compound & symmetry & method & electron effective mass m* [m0] \\
\hline
CaAg2WS4 & P-1 & ML-r²SCAN & 1.12 \\
ordered SrNdAl$_{0.5}$Ga$_{0.5}$O$_{4}$ & P2$_{1}$/c, No. 14 & ML-r²SCAN & 0.75 \\
CaAl$_{8}$AgO$_{2}$F$_{23}$ & P-31c, No. 163 & ML-r²SCAN & 0.64 \\
C$_{13}$H$_{13}$NO$_{5}$ & Pc, No. 7 & ML-r2SCAN+rVV10 & 7.5 \\
PdAg2LaI2Cl5 & P21 & ML-r2SCAN+rVV10 & 4.5 \\
Si$_{4}$Ge$_{8}$Se$_{27}$ & Cc, No. 9 & ML-r2SCAN+U & 1.91 \\
CdSiF6 & R-3 & ML-r²SCAN & 0.62 \\
Mg$_{2}$Mn$_{3}$O$_{8}$ & P-1, No. 2 & ML-r2SCAN+U & 2.9 \\